A fitted model's guesses for real and hypothetical materials (not first-principles results):

At the ML-r²SCAN+rVV10 level, amorphous Si48Sc47Mo5 oxynitride with 58% N (remark: a learned potential made the glass) shows a Young's modulus of elasticity of 153 GPa.
According to ML-r²SCAN+rVV10, amorphous Bi-Ti-Sc-O (cation ratio Bi:Ti:Sc = 43:38:19) (remark: a learned potential made the glass) has a Young's modulus of elasticity of 82 GPa.
At the ML-r²SCAN+rVV10 level, amorphous La19Te81 (remark: a learned potential made the glass) shows a Young's modulus of elasticity of 24.7 GPa.
According to ML-r²SCAN+rVV10, amorphous Al0.64Y0.2Zr0.16OxNy (N/(N+O) = 0.24) (remark: a learned potential made the glass) has a Young's modulus of elasticity of 144 GPa.